Surrogate-model predictions

the ZrTe(10-11)/hexagonal CdSe(11-20) interface was studied in surrogate r2SCAN+rVV10 (remark: this method failed a lab check: work of separation), where its work of separation equals 1.43 J m⁻².
Within surrogate r2SCAN+rVV10, the HfSe₂(0001)/Mg₂Si(110) interface is found to have a work of separation of 0.48 J m⁻².
the ZrNi₃(0001)/cubic C(111) interface was studied in surrogate r2SCAN+rVV10 (remark: this method failed a lab check: work of separation), where its work of separation equals 4.99 J m⁻².
Within surrogate r2SCAN+rVV10, the AgLaOS(001)/InGaZnO₄(11-20) interface is found to have a work of separation of 1.1 J m⁻².
Within surrogate r2SCAN+rVV10, the V₆Si₅(010)/AuZn(100) interface is found to have a work of separation of 3.06 J m⁻².
Cmcm ZrSi(001) on P2/c ScTaO4(010) was studied in surrogate r2SCAN+rVV10 (remark: this method failed a lab check: work of separation), where its work of separation equals 1.16 J m⁻².
Within surrogate r2SCAN+rVV10, the NbFeSb(100)/GaAs(110) interface is found to have a work of separation of 1.6 J m⁻².
Within surrogate r2SCAN+rVV10, the Ti₅Si₃(10-10)/NbSb₂(001) interface is found to have a work of separation of 3.37 J m⁻².
Within surrogate r2SCAN+rVV10, I4/mcm Pt3Ge(101) on Pmc21 AlInN2(010) [wurtzite (10-10)] (remark: this method failed a lab check: work of separation) is found to have a work of separation of 2.48 J m⁻².
Within surrogate r2SCAN+rVV10, the Pt(100)/Ru₇B₃(10-10) interface is found to have a work of separation of 4.42 J m⁻².
the MoSi₂(001)/RbLuS₂(10-11) interface was studied in surrogate r2SCAN+rVV10 (remark: this method failed a lab check: work of separation), where its work of separation equals 0.33 J m⁻².
Within surrogate r2SCAN+rVV10, P42/mnm CrO2(110) on P6/mmm ThNi2(0001) is found to have a work of separation of 3.81 J m⁻².
Pm-3m MgAg(111) on P63/mmc BN(0001) was studied in surrogate r2SCAN+rVV10 (remark: this method failed a lab check: work of separation), where its work of separation equals 0.39 J m⁻².
the ScAl₃(100)/Cu₂CdSnS₄(001) interface was studied in surrogate r2SCAN+rVV10 (remark: this method failed a lab check: work of separation), where its work of separation equals 1.59 J m⁻².
Within surrogate r2SCAN+rVV10, Os(0001) on top of Al-terminated LiAlO₂(101) (γ-LiAlO2 structure) (remark: this method failed a lab check: a work of adhesion's change between two substrates) is found to have a work of separation of 1.72 J m⁻².
the TmIn₃(111)/CaIr₂P₂(0001) interface was studied in surrogate r2SCAN+rVV10 (remark: this method failed a lab check: work of separation), where its work of separation equals 2.3 J m⁻².